Estimates only: a machine-learned model predicted what each named method would give, and no value below is a calculation or measurement. Some random noise has been added.

For the Sr_Ge-Cr_i associate in zinc-blende SiGe (F-43m, ordered mixed crystal), the association energy (neutral defects, positive if bound) at the surrogate HSE06 level of theory is 2.35 eV.
We report the surrogate HSE06 neutral binding energy (referenced to the two isolated neutral defects, positive if pairing is favoured) for 1L-WS2 containing an adsorbed nickel atom and a single W vacancy as nearest neighbours as 3.9 eV.
Surrogate r2SCAN puts the bulk-to-interface segregation energy for the vanadium interstitial located at the silicon(001)/strontium (fcc) boundary (remark: an idealized interface) at -1.7 eV.
At the surrogate r2SCAN+rVV10 level, the relaxed separation work for the gold(001)/rock salt-structured sodium fluoride (001) junction incorporating 10.5 atoms of chlorine per square nanometre (remark: this method failed a lab check: a work of adhesion's change between two substrates) is 0.3 J/m^2.
For the Al_Si substitutional defect placed at the antimony (arsenic type)-on-silicon(110) interface (remark: an idealized interface), we find the surrogate r2SCAN interface segregation energy (referenced to the dopant inside the semiconductor, negative if the best interface site attracts it) to be -0.6 eV.
In the surrogate r2SCAN+rVV10 description of the copper(111)-on-C40-structured tantalum disilicide (0001) interface carrying oxygen at an areal density of 7.6 nm^-2 (remark: this method has passed no lab check, and failed one on pairs that react), the work of separation is 1.3 J/m^2.
For the N_i defect at the Hf5Ge3 (Mn5Si3 type)/silicon(001) interface (remark: an idealized interface), the energy of segregation (dopant at the optimal interface site minus dopant in the semiconductor) expected from surrogate r2SCAN is -2.0 eV.
Within the surrogate HSE06 approximation, the binding energy for neutral pair from neutral constituents (energy released on pairing) for Mg on Zn's site next to interstitial W in zinc-blende ZnS (F-43m) takes the value 0.8 eV.
For the antimony(0001)-on-V-terminated cubic perovskite-structured SrVO3(001) interface carrying 9.8e14 oxygen atoms per square centimetre (remark: this method has passed no lab check, and failed one on pairs that react), the impurity-modified work of separation at the surrogate r2SCAN+rVV10 level of theory is 1.6 J/m^2.
For one hafnium atom in an interstitial position at the buried interface of Zr2Ni-covered SiGe(001) (remark: an idealized interface), surrogate r2SCAN gives the segregation energy per atom (most stable interface position minus a position inside the semiconductor) as -2.3 eV.
In this work, the relaxed work of separation for the nickel monoaluminide (110)/Y-terminated aluminium diboride-structured yttrium diboride (0001) interface after the addition of 10.6 sulfur atoms per square nanometre (remark: not checked against measurements) at the surrogate r2SCAN level is 1.7 J/m^2.
